Surrogate-model predictions

Within surrogate r2SCAN+rVV10, a film of rhombohedral B$_{13}$C$_{2}$ (0001) on rhombohedral CaPtF$_{6}$ (01$\bar{1}$2) (remark: this method failed a lab check: work of separation) is found to have a work per unit area to separate the interface into two free surfaces of 1.5 J/m2.
a film of orthorhombic Sr$_{2}$Si (001) on orthorhombic Ta$_{3}$N$_{5}$ (001) was studied in surrogate r2SCAN+rVV10, where its work per unit area to separate the interface into two free surfaces equals 1.9 J/m2.
Within surrogate r2SCAN+rVV10, a film of cubic Cs (111) on hexagonal NdGa$_{2}$ (0001) is found to have a work per unit area to separate the interface into two free surfaces of 0.9 J/m2.
a film of cubic Ti$_{3}$InN (111) on hexagonal NiSb (10$\bar{1}$1) was studied in surrogate r2SCAN+rVV10, where its work per unit area to separate the interface into two free surfaces equals 3.1 J/m2.
a film of tetragonal CoGa$_{3}$ (111) on trigonal Mg$_{4}$Nb$_{2}$O$_{9}$ (0001) was studied in surrogate r2SCAN+rVV10 (remark: this method failed a lab check: work of separation), where its work per unit area to separate the interface into two free surfaces equals 1 J/m2.
Within surrogate r2SCAN+rVV10, Fd-3m LaNi2(110) on Fm-3m Rb2Se(110) (remark: this method failed a lab check: work of separation) is found to have a work per unit area to separate the interface into two free surfaces of 0.6 J/m2.
RuAl(110) on Si-ended Ti3SiC2(0001) (312 MAX structure) was studied in surrogate r2SCAN+rVV10 (remark: this method has passed no lab check, and failed one on pairs that react), where its reversible work per unit area to separate the interface into two free surfaces equals 4.5 J/m2.
Within surrogate r2SCAN+rVV10, a film of orthorhombic Ca$_{2}$SiO$_{4}$ (010) on hexagonal K$_{3}$P (10$\bar{1}$0) is found to have a work per unit area to separate the interface into two free surfaces of 0.9 J/m2.
a film of orthorhombic Cu$_{2}$SnTe$_{3}$ (010) on tetragonal Ba$_{2}$PbO$_{4}$ (112) was studied in surrogate r2SCAN+rVV10 (remark: this method failed a lab check: work of separation), where its work per unit area to separate the interface into two free surfaces equals 0.7 J/m2.
a film of SiO$_{2}$ (100) (I$\bar{4}$2d) on cubic NaBr (110) was studied in surrogate r2SCAN+rVV10, where its work per unit area to separate the interface into two free surfaces equals 1.4 J/m2.
a film of cubic C (100) on tetragonal OsAl$_{2}$ (001) was studied in surrogate r2SCAN+rVV10, where its work per unit area to separate the interface into two free surfaces equals 2.8 J/m2.
Within surrogate r2SCAN+rVV10, a film of trigonal SiTe$_{2}$ (0001) on cubic CuAu$_{3}$ (111) is found to have a work per unit area to separate the interface into two free surfaces of 1 J/m2.